Estimates for ideal, clean interfaces

compound & theory & remark & work of separation W$_{sep}$ [J m⁻²] \\
\hline
Yb(110)/NbSi$_2$(10-10) junction & surrogate r²SCAN+rVV10 & - & 2.47 \\
BaZnO$_2$(0001)/Al$_6$Ge$_5$(10-11) junction & surrogate r²SCAN+rVV10 & - & 1.69 \\
YSe(100)/ZrRh$_3$(110) junction & surrogate r²SCAN+rVV10 & - & 2.68 \\
Hf(10-11)/ScPO$_4$(100) junction & surrogate r²SCAN+rVV10 & this method failed a lab check: work of separation & 1.62 \\
Au(110)/Mg(0001) junction & surrogate r²SCAN+rVV10 & - & 2.56 \\
Immm Ti3B4(001) on I4/m Nb4N5(100) & surrogate r²SCAN+rVV10 & - & 3.01 \\
Li(110) in contact with InTaO$_4$(−111) & surrogate r²SCAN+rVV10 & this method failed a lab check: a work of adhesion's change between two substrates & 2.51 \\
InTe(111)/MoN(11-20) junction & surrogate r²SCAN+rVV10 & - & 1.75 \\